C18H16Sb4Cl2 [No. 14] by ML-HSE06+D3 => E_form -0.03 eV atom⁻¹
Ge/In0.1875Al0.3125Ga0.5P heterostructure on a (001) GaP0.9375Sb0.0625 substrate by ML-HSE06+SOC (remark: this method failed a lab check) => electron barrier from Ge into In0.1875Al0.3125Ga0.5P 0.02 eV